Approximate values from a learned model for materials that may not exist:

MnBSi in #107, aluminum substitutional on silicon, optimal growth conditions for forming the defect
functional: ML-r2SCAN with HSE06 band edges
remark: further charges may be stable
midgap formation energy: 0.14 eV

Mg7ZrMnPd3 (211) surface in #83
functional: ML-r²SCAN
DFT-r2SCAN adsorption energy of atomic hydrogen: -0.73 eV